Estimates from a network trained on simulations for possibly hypothetical materials

omega-Ti, Nb in dilute solid solution by ML-r2SCAN → impurity solution energy relative to its pure element 0.39 eV